{"formula": "trigonal CaPtV2O8", "sg": "P-3", "xc": "ML-r2SCAN", "remark": "without LO-TO splitting", "highest zone-center phonon [cm-1]": 960}
{"formula": "amorphous Co57Bi25Hf18 oxide", "xc": "ML-r²SCAN+rVV10", "remark": "a learned potential made the glass", "density [g/cm³]": 7.6}
{"formula": "orthorhombic Zn2SnSiP4", "sg": "Pmn21", "case": "point defect V_Si", "xc": "ML-r²SCAN with HSE06 band edges", "remark": "further charges may be stable", "transition level above valence band (0/-1) [eV]": 1.5}
{"formula": "Rb4RhSbCl12", "sg": "P4/mmm", "xc": "ML-r²SCAN+rVV10", "hole mass [m_e]": 3}
{"formula": "orthorhombic Ba2AuGe6", "sg": "Immm", "xc": "ML-r2SCAN", "plasma frequency [eV]": 3.5}
{"formula": "Pd(111) on ZrSi2(001) (C49 type)", "xc": "ML-r²SCAN+rVV10", "remark": "this method failed a lab check", "work of separation [J/m²]": 4.4}
{"formula": "a-SiO2/(Ba,Be)Ox/a-HfO2 (Ba:Be = 50:50 in the interlayer)", "xc": "ML-r2SCAN", "remark": "a learned potential made the glass; this method failed a lab check; the HfO2 is largely crystalline", "threshold shift [V]": -0.83}
{"formula": "Pd3B/InAlAs2(110) Schottky contact", "xc": "ML-r2SCAN", "interface energy [J/m²]": 0.3}
{"formula": "Hg4ZnTe5", "sg": "I-4", "xc": "ML-r²SCAN+rVV10", "hole mass [m_e]": 0.5}
{"formula": "Os(0001) on AlF3(11−20) (rhombohedral trifluoride type)", "xc": "ML-r²SCAN+rVV10", "remark": "this method failed a lab check", "work of separation [J/m²]": 0.3}
{"formula": "triclinic C4H13GaN2", "sg": "P-1", "case": "point defect V_N", "xc": "ML-DD-RSH-CAM", "remark": "further charges may be stable", "transition level above valence band (+1/0) [eV]": 3.1}
{"formula": "Si solute in hcp Co at 500 K", "xc": "ML-r2SCAN", "free energy of segregation to grain boundaries [eV]": -0.3}
{"formula": "orthorhombic In3O5", "sg": "Cmcm", "xc": "ML-HSE06", "estimated band gap [eV]": 1.5}
{"formula": "Ca(111) on TaN(10−10) (tungsten carbide structure)", "xc": "ML-r²SCAN+rVV10", "remark": "this method failed a lab check", "work of separation [J/m²]": 2.1}
{"formula": "ML GaS contacted by TaC(100)", "xc": "ML-r²SCAN+rVV10 with HSE06 band edges", "remark": "this method failed a lab check", "electron barrier [eV]": 0.3}
{"formula": "orthorhombic Rb2Ta2S6(101) slab", "sg": "Immm", "xc": "ML-r2SCAN", "surface energy [J/m2]": 0.2}
{"formula": "tetragonal Y4MgCa5", "sg": "P4/mmm", "xc": "ML-r2SCAN", "shear modulus [GPa]": 16}
{"formula": "Sr0.5Pb0.5SnO3/LaScO3 on KNbO3(001)", "xc": "an ML model of a dielectric-dependent hybrid + SOC", "remark": "this method failed a lab check", "hole barrier from the first layer into the second [eV]": 0.5}
{"formula": "cubic IrAsSe", "sg": "P213", "case": "temperature: 300", "xc": "ML-r²SCAN+rVV10", "mean lattice thermal conductivity with one isotope of each element at 300 K by the Boltzmann equation in r2SCAN [W/(m K)]": 30}
{"formula": "rhombohedral ZrUH2Se4", "sg": "R3m", "xc": "ML-r²SCAN+rVV10", "hole mass [m_e]": 2.1}
{"formula": "Ag8Mg3Ir4YF28", "sg": "P1", "xc": "ML-HSE06", "estimated band gap [eV]": 0.6}
{"formula": "rhombohedral CaLa2HfS6", "sg": "R3", "xc": "ML-r2SCAN", "electron effective mass [m_e]": 2.3}
{"formula": "GaN/Er0.5Zr0.5O1.07N0.46 interface", "xc": "ML-r²SCAN with hybrid band edges", "remark": "a learned potential made the glass; this method failed a lab check; 4f levels left out", "electron barrier [eV]": 0.9}
{"formula": "trigonal Bi4NiPd8Te6(01-11) slab", "sg": "P3m1", "xc": "ML-r2SCAN", "surface energy [J/m2]": 0.5}